- lanthanum tungsten oxide LaWO$_{4}$ (P2/c, monoclinic): ML-r²SCAN+U predicted band gap 1.49 eV